All results below come from a machine-learned surrogate that estimates what the named method would give; none is a calculation or measurement. Some random noise has been added.

Going by estimated r2SCAN+rVV10, the relaxed adhesion energy (work per area to split the interface, minimized over which surface keeps the impurity) for Sn(100) in contact with MnP-type PtSi(111) across an interface containing Cl at 0.43 monolayer coverage (remark: this method has passed no lab check, and failed one on pairs that react) should be 1.0 J/m2.
The estimated r2SCAN+rVV10 functional places the interfacial work of separation for the Pt(001)/rock salt-type KCl(110) interface with O impurities at 6.5e14 cm⁻² (remark: this method failed a lab check: a work of adhesion's change between two substrates) at 0.8 J/m².
Going by estimated r2SCAN, the work of separation (relaxed, with the impurity staying on whichever surface gives the lower energy) for an overlayer of In(101) on C49-type ZrSi2(001) with 6.4e14 atoms/cm² of F at the buried interface (remark: not checked against measurements) should be about 0.6 J/m².
For the Rh(111)/Sr2TiO4(001) (K2NiF4 structure) junction incorporating 13.3 atoms/nm² of Cl (remark: not checked against measurements), the work of separation expected from estimated r2SCAN is about 0.6 J/m2.
Applied to the interface between W(110) and MoN(10-11) (δ-MoN structure) containing 3.5e14 atoms/cm² of N (remark: this method has passed no lab check, and failed one on pairs that react), estimated r2SCAN+rVV10 gives the impurity-modified work of separation as about 4.3 J/m².
The relaxed interfacial work of separation obtained with estimated r2SCAN for Li(110) on Ta2C(0001) (anti-CdI2 structure) with 7.4 atoms of S per square nanometre where the two meet (remark: not checked against measurements) is 1.1 J/m2.
System: Sn(100) in contact with Li2O(111) (antifluorite structure) across an interface containing Cl at a coverage of 1/3 ML (remark: this method failed a lab check: a work of adhesion's change between two substrates); functional: estimated r2SCAN+rVV10; relaxed separation work: 0.5 J/m².
The estimated r2SCAN+rVV10 data give the relaxed film-substrate work of separation for a layer of Bi(0001) on a substrate of wurtzite-type AlN(10-10) with O impurities at 8.3e14 cm⁻² sandwiched between them (remark: this method failed its lab check) as 1.5 J/m².
The estimated r2SCAN+rVV10 result for the relaxed separation energy per unit area of the interface between Cu(111) and Ti2N(111) (anti-rutile structure) containing S impurities at 1.1e15 cm⁻² (remark: this method has passed no lab check, and failed one on pairs that react) is about 1.7 J/m².
Next is the interface between Ni(111) and TaN(001) (rock salt structure) containing 1.2e15 Si atoms per square centimetre (remark: this method has passed no lab check, and failed one on pairs that react), where estimated r2SCAN+rVV10 puts the relaxed work of adhesion at 2.4 J/m2.
Density functional theory with estimated r2SCAN puts the relaxed separation work (lower of the values for leaving the impurity on the film or on the substrate) for the Ru(0001)/tungsten carbide-type TaN(10-10) boundary decorated with 4.7e14 atoms/cm² of Ti (remark: not checked against measurements) at 2.3 J/m².
This section concerns a film of Sb(0001) on wurtzite-type ZnO(10-10) with 3.0e14 atoms/cm² of F at the interface (remark: not checked against measurements), whose work of separation in estimated r2SCAN is 0.8 J/m².
For the interface between W(110) and WSi2(101) (molybdenum disilicide structure) containing 13.6 atoms of Zr per square nanometre (remark: not checked against measurements), estimated r2SCAN gives the work of separation (relaxed, with the impurity staying on whichever surface gives the lower energy) as 3.15 J/m2.
If you need the impurity-modified work of separation for Bi(0001) bonded to WO3(-101) (monoclinic tungsten trioxide structure) with an amount of S equivalent to 2.67 ML in between (remark: not checked against measurements), estimated r2SCAN gives about 0.1 J/m².
Modelling the Na(110)/LaAlO3(10-10) (rhombohedral perovskite structure) stack with H at 8.6 atoms per nm² between the layers (remark: this method failed a lab check: a work of adhesion's change between two substrates) with estimated r2SCAN+rVV10, one finds that the separation energy per unit area (after relaxation, impurity kept on the side that minimizes the energy) is 0.9 J/m2.
With exchange and correlation described by estimated r2SCAN+rVV10, the relaxed separation energy per unit area for Ir(001) on Ta2O5(110) (B-type pentoxide structure) with 2.7 Zr atoms per square nanometre trapped beneath the film (remark: this method failed a lab check: a work of adhesion's change between two substrates) is about 2.8 J/m².
In this work, the interfacial work of separation for Ag(001) on β-gallia-type Ga2O3(100) with a sheet density of 2.8e14 O atoms per cm² between them (remark: this method failed a lab check: a work of adhesion's change between two substrates) at the estimated r2SCAN+rVV10 level is 0.9 J/m2.
